Ca2Al2Ge (space group #63) was studied in ML-r²SCAN, where its elastic modulus c66 equals 35.4 GPa.
Y3Pd4Cu2 (space group #12) was studied in ML-r²SCAN, where its elastic modulus c66 equals 35.8 GPa.
Zr10NiSnBi4 (space group #97) was studied in ML-r²SCAN, where its elastic modulus c66 equals 70.9 GPa.
Within ML-r²SCAN, La3Al8In3Ga4Pt6 (space group #12) is found to have an elastic modulus c66 of 51.6 GPa.
Ni7GeSi2 (space group #139) was studied in ML-r²SCAN, where its elastic modulus c66 equals 109.7 GPa.
Ba2BiPO6 (space group P21/m) was studied in ML-r²SCAN, where its elastic modulus c66 equals 27.4 GPa.
Within ML-r²SCAN, LaCoC (space group #131) is found to have an elastic modulus c66 of 35.0 GPa.
Within ML-r²SCAN, ZrSnSiO6 (space group #13) is found to have an elastic modulus c66 of 119.1 GPa.
Within ML-r²SCAN, Pd2Fe3Pt3 (space group #47) is found to have an elastic modulus c66 of 112.2 GPa.
Within ML-r2SCAN+U, TlMgCrF6 (space group P-1) is found to have an elastic modulus c66 of 24.9 GPa.
ErYO2(SeO4) (space group #2) was studied in ML-r²SCAN, where its elastic modulus c66 equals 51.5 GPa.
VBr5 (space group #2) was studied in ML-r2SCAN+rVV10, where its elastic modulus c66 equals 7.7 GPa.
Within ML-r²SCAN, LuGa4Si4GeRh3 (space group Cmcm) is found to have an elastic modulus c66 of 59.0 GPa.
Ta2Zr3Si3 (space group #72) was studied in ML-r²SCAN, where its elastic modulus c66 equals 127.9 GPa.
Within ML-r²SCAN, Ag2ZnGe (space group #44) is found to have an elastic modulus c66 of 24.8 GPa.
HfRu2CMg (space group #63) was studied in ML-r²SCAN, where its elastic modulus c66 equals 73.0 GPa.
Sc3BBi (space group #63) was studied in ML-r²SCAN, where its elastic modulus c66 equals 61.8 GPa.
Within ML-r2SCAN+U, La2CuMgMn2F14 (space group #2) is found to have an elastic modulus c66 of 29.5 GPa.
Within ML-r²SCAN, Ni2NbB2 (space group #15) is found to have an elastic modulus c66 of 132.5 GPa.
Within ML-r²SCAN, Al9Ge2O16(BO3) (space group Cm) is found to have an elastic modulus c66 of 84.3 GPa.
SnH23C21N11O21 (space group #9) was studied in ML-r2SCAN+rVV10, where its elastic modulus c66 equals 10.4 GPa.
Hf8Cu3Ag (space group #123) was studied in ML-r²SCAN, where its elastic modulus c66 equals 47.8 GPa.
Y3Ga2In (space group #123) was studied in ML-r²SCAN, where its elastic modulus c66 equals 53.4 GPa.
Within ML-r²SCAN, Y5MgHf6 (space group I-4m2) is found to have an elastic modulus c66 of 33.0 GPa.
Within ML-r²SCAN, La3PN5 (space group #140) is found to have an elastic modulus c66 of 54.8 GPa.
Ni4Ti4O11 (space group P1) was studied in ML-r2SCAN+U, where its elastic modulus c66 equals 82.6 GPa.
Within ML-r²SCAN, La2Zn4Ge3Ga (space group #2) is found to have an elastic modulus c66 of 48.3 GPa.
Mg5CuIn6 (space group #71) was studied in ML-r²SCAN, where its elastic modulus c66 equals 19.6 GPa.
Y3Rh5 (space group #63) was studied in ML-r²SCAN, where its elastic modulus c66 equals 40.3 GPa.
Within ML-r²SCAN, PtCrSnO6 (space group P42nm) is found to have an elastic modulus c66 of 221.4 GPa.
Within ML-r²SCAN, AgCoSe2 (space group #11) is found to have an elastic modulus c66 of 29.0 GPa.
YFeCu3 (space group #107) was studied in ML-r²SCAN, where its elastic modulus c66 equals 40.9 GPa.